crystal, space group, case, functional, remark, result
BaSrPdI6, Aea2, -, ML-r²SCAN, -, high-frequency dielectric constant 4.68
Sr2YTaO6, P21/m, (12-1) surface, ML-r²SCAN, -, ionisation energy 5.64 eV
BaNiTl2Se6, Pnma, -, ML-r²SCAN, -, estimated band gap 0.32 eV
Sn(110) on top of MgAl2O4(100), -, -, ML-r²SCAN+rVV10, this method failed a lab check, separation work 1.08 J m-2
NaCdHfTaO6, P213, -, ML-r²SCAN, -, electronic dielectric permittivity εel (r2SCAN meta-GGA) 4.27
amorphous Nb68Zr18Cu14 oxide, -, -, ML-r²SCAN+rVV10, a learned potential made the glass, ΔE_form -2.86 eV/atom
ZnNiV4O12, Pmn21, -, ML-r²SCAN+U, -, estimated band gap 2.52 eV
"hexagonal BN(0001) on top of CuGaS2(110), coincidence cell 2", -, -, ML-r²SCAN+rVV10, this method failed a lab check, separation work 0.26 J m-2
Ag(100)/Ba2PbO4(112) interface, -, -, ML-r²SCAN+rVV10 with HSE06 band edges, this method failed a lab check, n-type SBH 0.19 eV
Sc5Os3Ru2Rh5S25, I-4m2, -, ML-r²SCAN+rVV10, -, ΔEf -0.99 eV/atom
Mg4H5AgN2, P21/c, H-site vacancy (V_H), ML-r²SCAN+rVV10 with HSE06 band edges, further charges may be stable, (0/-1) defect level above the top of the valence band 1.81 eV
V3Mo(PO4)6, R3, -, ML-r²SCAN+U, without LO-TO splitting, highest optical phonon frequency at Γ 1233 cm-1
junction between Ge and ZnS0.4375Se0.5625 on GaAs(110), -, -, ML-HSE06+SOC, this method failed a lab check, band offset VBM(Ge) − VBM(ZnS0.4375Se0.5625) 1.73 eV
a-HfSiO4–crystalline Zr3HfN4 interface, -, -, ML-r²SCAN, a learned potential made the glass; this method failed a lab check, "effective gate work function φm,eff 3.90 eV"
Pr3CuP2Te2, Fdd2, -, ML-r²SCAN, -, ΔEf -1.48 eV/atom
Fe2GeF10, P21/c, -, ML-HSE06, -, estimated band gap 5.04 eV